Machine-learning estimates, not calculations

With estimated HSE06, we obtain for Ag incorporated on the Hf sublattice next to Ta incorporated on the Hf sublattice in ferroelectric orthorhombic hafnium dioxide an E_bind (positive = bound) for (Ag_Hf-Ta_Hf) (q = +2) formed from Ag_Hf (q = +1) + Ta_Hf (q = +1) of 0.09 eV.
With ML-predicted HSE06, we obtain for Ga incorporated on the Mg sublattice next to Zn incorporated on the Mg sublattice in magnesia (remark: shallow levels aren't counted) a charge-state transition level (−/+) under the CBM of 0.91 eV.
With ML-estimated HSE06, we obtain for C on N's site next to F on N's site in h-BN (P63/mmc) (remark: shallow levels aren't counted) a charge-state transition level (0/+) referenced to the VBM of 3.62 eV.
With estimated HSE06, we obtain for Sc incorporated on the Ga sublattice next to an interstitial vanadium atom in gallium(III) nitride an E_bind (positive = bound) for (Sc_Ga-vanadium_i) (q = 0) formed from Sc_Ga (q = 0) + vanadium_i (q = 0) of 0.49 eV.
Calculations on C incorporated on the O sublattice next to an interstitial Fe atom in wurtzite beryllia (#186) with estimated HSE06 yield an E_bind (positive = bound) for neutral pair from neutral constituents of 5.4 eV.
Calculations on N incorporated on the O sublattice next to Sc incorporated on the Zn sublattice in zinc(II) oxide with surrogate HSE06 yield an E_bind (positive = bound) for (N_O-Sc_Zn) (q = 0) formed from N_O (q = -1) + Sc_Zn (q = +1) of 0.75 eV.
Calculations on Zr migration by the interstitial mechanism in SiC (F-43m) (3C, charge +1) with ML-estimated r²SCAN yield a migration barrier of 2.07 eV.
With estimated HSE06, we obtain for Hf incorporated on the Al sublattice next to Sc incorporated on the Al sublattice in aluminum arsenide an E_bind (positive = bound) for (Hf_Al-Sc_Al) (q = 0) formed from Hf_Al (q = 0) + Sc_Al (q = 0) of 0.12 eV.
With surrogate r²SCAN, we obtain for Ta migration by the interstitial mechanism in Y3Al5O12 (Ia-3d) (garnet, charge +2) a migration barrier of 1.4 eV.
Calculations on Ni on Al's site next to a vacancy of O in α-Al2O3 (R-3c) with ML-estimated HSE06 yield an E_bind (positive = bound) for (Ni_Al-v_O) (q = 0) formed from Ni_Al (q = -1) + v_O (q = +1) of 1.5 eV.
With surrogate HSE06, we obtain for Al incorporated on the W sublattice next to Mg incorporated on the W sublattice in 2H-tungsten disulphide (#194) (remark: shallow levels aren't counted) a charge-state transition level (2−/−) referenced to the VBM of 0.61 eV.
With ML-predicted HSE06, we obtain for Sr incorporated on the Si sublattice next to Ti incorporated on the Si sublattice in beta-silicon nitride (#176) an E_bind (positive = bound) for (Sr_Si-Ti_Si) (q = -1) formed from Sr_Si (q = -1) + Ti_Si (q = 0) of 0.46 eV.
With ML-predicted HSE06, we obtain for Cd on Ti's site next to Fe on Ti's site in tetragonal SrTiO3 (I4/mcm) an E_bind (positive = bound) for (Cd_Ti-Fe_Ti) (q = +2) formed from Cd_Ti (q = 0) + Fe_Ti (q = +1) + h⁺ of 0.35 eV.
With surrogate HSE06, we obtain for N on O's site next to W on Ge's site in α-quartz GeO2 (P3121) an E_bind (positive = bound) for (N_O-W_Ge) (q = 0) formed from N_O (q = 0) + W_Ge (q = 0) of 1.77 eV.
With ML-estimated HSE06, we obtain for F incorporated on the O sublattice next to an interstitial Cu atom in beta-gallia (#12) (remark: shallow levels aren't counted) a charge-state transition level (2+/3+) referenced to the VBM of 1.46 eV.
Calculations on interstitial vanadium diffusion in lanthanum(III) oxide (#164) (hexagonal, charge state +3) with surrogate r²SCAN yield a migration barrier of 1.58 eV.
With ML-r²SCAN, we obtain for Ni-vacancy-assisted migration of Ni-site P in nickel disilicide (#225) (fluorite-type) a migration barrier of 2.6 eV.
With estimated HSE06, we obtain for Na on Zr's site next to Sn on Zr's site in monoclinic ZrO2 (P21/c) (remark: shallow levels aren't counted) a charge-state transition level (−/0) under the CBM of 4.54 eV.
Calculations on Be on W's site next to La on W's site in 2H-WSe2 (P63/mmc) with ML-estimated HSE06 (remark: shallow levels aren't counted) yield a charge-state transition level (−/0) referenced to the VBM of 0.46 eV.
With ML-estimated HSE06, we obtain for Zn incorporated on the Si sublattice next to an interstitial Li atom in α-quartz silicon dioxide an E_bind (positive = bound) for (Zn_Si-Li_i) (q = 0) formed from Zn_Si (q = -1) + Li_i (q = +1) of 1.72 eV.
Calculations on an interstitial Cu atom next to an interstitial N atom in rutile titania with ML-estimated HSE06 (remark: shallow levels aren't counted) yield a charge-state transition level (0/+) referenced to the VBM of 1.96 eV.
With ML-HSE06, we obtain for Be incorporated on the Si sublattice next to antisite N on the O sublattice in sinoite (disilicon dinitride oxide) (remark: shallow levels aren't counted) a charge-state transition level (3−/2−) referenced to the VBM of 4.18 eV.
Calculations on Mg incorporated on the Zn sublattice next to an interstitial Mn atom in zinc telluride with ML-predicted HSE06 yield an E_bind (positive = bound) for Fermi energy at mid-gap of 0.21 eV.
Calculations on interstitial Pd diffusion in dicopper oxide (#224) (cuprite, charge state +2) with ML-r²SCAN yield a migration barrier of 0.84 eV.
With estimated HSE06, we obtain for an interstitial Cl atom next to an interstitial Mn atom in silicon (remark: shallow levels aren't counted) a charge-state transition level (+/2+) referenced to the VBM of 0.51 eV.
With ML-HSE06, we obtain for Ga incorporated on the Al sublattice next to P incorporated on the Al sublattice in aluminum nitride an E_bind (positive = bound) for (Ga_Al-P_Al) (q = -2) formed from Ga_Al (q = 0) + P_Al (q = -2) of 0.17 eV.
Calculations on interstitial P diffusion in IGZO (#10) (ordered crystalline, charge state +3) with ML-estimated r²SCAN yield a migration barrier of 1.68 eV.
With estimated r²SCAN, we obtain for interstitial C diffusion in gallium(III) arsenide (charge state -2) a migration barrier of 1.03 eV.
With estimated HSE06, we obtain for W incorporated on the Si sublattice next to an interstitial C atom in hafnium orthosilicate (#141) (remark: shallow levels aren't counted) a charge-state transition level (+/2+) referenced to the VBM of 3.02 eV.
Calculations on Si on C's site next to interstitial F in C (Fd-3m) with ML-HSE06 yield an E_bind (positive = bound) for neutral pair from neutral constituents of 0.55 eV.
Calculations on Ag on Sn's site next to a vacancy of Sn in rutile SnO2 (P42/mnm) with surrogate HSE06 yield an E_bind (positive = bound) for Fermi energy at the conduction band edge of -1.16 eV.
Calculations on Ag incorporated on the Hf sublattice next to Sc incorporated on the Hf sublattice in ordered Hf0.5Zr0.5O2 (#7) (an ordered alloy) with estimated HSE06 yield an E_bind (positive = bound) for (Ag_Hf-Sc_Hf) (q = -4) formed from Ag_Hf (q = -3) + Sc_Hf (q = -1) of -0.34 eV.